Throughout this document, values are a machine-learned model's estimates of what the named functional would produce, not calculations or measurements. Some random noise has been added.

The entry for the 1NN complex of a vacancy on the Ce sublattice with the Pd_Ce substitutional defect in fluorite CeO2 records the ML-estimated HSE06 binding energy (cost of moving the two defects far apart, all species neutral) as -0.8 eV.
At the ML-estimated HSE06 level, the pairing energy (isolated neutral defects minus neutral pair, positive if bound) for a single Br atom replacing N immediately neighbouring Zn at a site normally held by Al in wurtzite AlN is 5.56 eV.
Next is a layer of NiAl(110) on a substrate of LaAlO3(10-10) (rhombohedral perovskite structure) with 3/4 ML of Cl sandwiched between them (remark: not checked against measurements), where ML-estimated r2SCAN puts the relaxed film-substrate work of separation at about 0.1 J/m².
Our ML-estimated HSE06 estimate of the trap binding energy (last interstitial only, all species neutral, positive if trapped) for the Pt interstitial held at a vacancy whose nearest neighbours include one Be in silicon is 4.88 eV.
With exchange and correlation described by ML-estimated r2SCAN, the relaxed separation work (lower of the values for leaving the impurity on the film or on the substrate) for In(101) on TeO2(101) (paratellurite structure) with 11.6 P atoms per square nanometre where the two meet (remark: not checked against measurements) is 0.3 J/m².
Note on one As atom in place of a host S atom in the first coordination shell of the Bi_S substitutional defect in ZnS: binding energy (energy released when two neutral defects form a neutral pair) with ML-estimated HSE06 is 1.0 eV.
For the nearest-neighbour pair of a single Pt atom replacing Cu and substitutional Zr on the Cu site in cuprite Cu2O, the neutral-pair binding energy at the ML-estimated HSE06 level of theory is 1.81 eV.
The predicted interstitial detachment energy (cost of moving the added interstitial far from the cluster, all species neutral) for Si (Fd-3m) containing one Cu atom in an interstitial position attached to a complex of one vacancy and two In on adjoining lattice sites, using ML-estimated HSE06, is 2.16 eV.
The ML-estimated r2SCAN value of the dopant segregation energy for an interstitial Zr atom at the Y3Si5/Ge(110) interface (remark: an idealized interface) is -3.0 eV.
Entry for a complex of C substituting for Sn and the Au interstitial at nearest-neighbour separation in litharge-type SnO (remark: all defects neutral): ML-estimated HSE06 defect-defect binding energy = 1.3 eV.
Modelling ZrAg (relaxed from COD 1509569) on Si(001) with Al at an interstitial site at the interface (remark: an idealized interface) with ML-estimated r2SCAN, one finds that the bulk-to-interface segregation energy is -3.0 eV.
When a pair of adjacent defects in monoclinic ZrO2 comprising a single Zn atom replacing Zr and C occupying one O site is treated with ML-estimated HSE06, the neutral-state binding energy is 2.7 eV.
Note that the ML-estimated r2SCAN impurity-modified work of separation for an interface holding P at an areal density of 13.6 nm^-2 between RuAl(110) and Sr-ended SrHfO3(101) (orthorhombic perovskite structure) (remark: not checked against measurements) is about 0.9 J/m².
Here the pair binding energy (energy of the isolated neutral defects minus that of the neutral pair) for the 1NN complex of the Sr_Ca substitutional defect with a single Re atom replacing Ca in fluorite CaF2 is given by ML-estimated HSE06 as 1.0 eV.
Modelling the Na(110)/Sc2O3(110) (bixbyite structure) junction incorporating O impurities at 2.9e14 cm⁻² (remark: this method failed a lab check: a work of adhesion's change between two substrates) with ML-estimated r2SCAN+rVV10, one finds that the relaxed separation energy per unit area is 0.6 J/m².
We consider an adsorbed O atom adjacent to the Ge-on-W substitution in monolayer WSe2, for which the ML-estimated HSE06 binding energy (neutral pair relative to its separate neutral parts, positive if bound) is 1.0 eV.
The segregation energy (energy change on moving the dopant from inside the semiconductor to its most stable interface site) obtained with ML-estimated r2SCAN for the Ti5Si3/Ge(001) heterointerface hosting the Mn_i defect (remark: an idealized interface) is about -3.4 eV.
For reference, the ML-estimated HSE06 defect-pair binding energy for an added Li atom on top of the layer and the Bi-on-Mo substitution side by side in monolayer MoTe2 (remark: all defects neutral) is about 1.7 eV.
